Estimated by a model fitted to DFT

Pm-3m LiTl(111) on P-3m1 CaCd2Sb2(10-11) was studied in ML-predicted r2SCAN+rVV10 (remark: this method failed a lab check: work of separation), where its work of interfacial separation equals 0.89 J/m2.